Sr2Sc2CoO6 (Pmc21)
functional: ML-r²SCAN+U
remark: without LO-TO splitting
highest Γ-point phonon frequency: 672 cm^-1

tetragonal LaYAg (I4mm, no. 107)
functional: ML-r²SCAN
remark: without LO-TO splitting
highest Γ-point phonon frequency: 132 cm^-1

orthorhombic Cs7Zr15Sc14Si2N39 (Pmn21, no. 31)
functional: ML-r²SCANh
remark: without LO-TO splitting
highest Γ-point phonon frequency: 840 cm^-1

orthorhombic ordered Hg0.5Zn0.5S (Pmc21, no. 26)
functional: ML-r²SCAN+rVV10
remark: without LO-TO splitting
highest Γ-point phonon frequency: 326 cm^-1

orthorhombic KFe3O5 (Cmcm, no. 63)
functional: ML-r²SCAN+U
remark: without LO-TO splitting
highest Γ-point phonon frequency: 735 cm^-1

hexagonal BaSc7Ga2Fe7Si7 (P-62m, no. 189)
functional: ML-r²SCAN
remark: without LO-TO splitting
highest Γ-point phonon frequency: 379 cm^-1

YVSe3 (C2/m)
functional: ML-r²SCAN+rVV10
remark: without LO-TO splitting
highest Γ-point phonon frequency: 269 cm^-1

orthorhombic YMgAlB6 (Pmma, no. 51)
functional: ML-r²SCAN
remark: without LO-TO splitting
highest Γ-point phonon frequency: 922 cm^-1